Estimated by a model fitted to DFT

BAs [F-43m], Sr hopping via vacancies, zinc-blende, on B's site, paired with a vacancy of B, charge +2
functional: estimated HSE06
long-range migration barrier: 3.59 eV

wurtzite GaN, C on Ga's site next to Cl on N's site
functional: ML-estimated HSE06
binding energy (positive if they attract) (between neutral defects): 2.25 eV

h-BN, C in place of one B atom next to a Ge_B substitution
functional: ML-predicted HSE06
remark: shallow levels aren't counted
ε(+2/+1) referenced to the valence band edge: 2.14 eV

cubic In2O3, complex of Fe at an In site and a Cl_i interstitial
functional: ML-HSE06
remark: shallow levels aren't counted
depth of the +1/0 level below the CBM: 0.76 eV